Estimates, from a fitted model

Columns: ML-estimated hardness [gigapascals]; ML-estimated Debye temperature [K]; ML-estimated formation enthalpy [eV/atom]; ML-estimated compression modulus [GPa]
CaGa6Se3O19, 7.0 425 -1.75 89
Mo5P2Si, 13 462 -0.49 253
Ag3SbSe3, 1.1 116 -0.18 26.4
Ta0.3V0.7C, 32 779 -0.62 302
TbAg9Te6, 0.8 151 -0.36 52
Ca2GaNbO6 (Fm-3m, cubic), 10 548 -3.03 165
CeSi1.92Ge0.08, 5.2 358 -0.67 86
Al12P6Pr5Rh4Y5 (P4/mmm, tetragonal), 6.3 372 -1.06 94
Ag5F14Fe3 (P4/mnc, tetragonal), 1.6 247 -1.91 52
Rh2MnSi, 6.5 353 -0.70 211
Cu0.5Ni0.5Pt, 2.9 298 -0.13 218
MgSiN2Yb0.018Y0.002O0.03, 17 867 -1.42 181
Pm4Ir3O12, 11 403 -2.48 184
Br3Na3O11Si, 2.6 327 -0.93 33.5
IrMg, 3.7 323 -0.31 156
Al12Fe4Mg5Nd5Si6 (P4/mmm, tetragonal), 6.1 423 -0.46 89
CMn2Sn, 3.2 350 -0.10 118
YSi2Mo2, 7.9 427 -0.59 146
Ba2FeLiSi2, 3.6 229 -0.41 34.8
Rb0.85K0.15AlGe, 2.9 225 -0.29 29.3
La2W2Se9, 2.1 186 -1.03 43.3
AlRh2C, 7.8 413 -0.50 225
Fe0.7Ni0.3As (Pnma, orthorhombic), 7.5 405 -0.27 135
CCu2, 6.4 396 0.46 145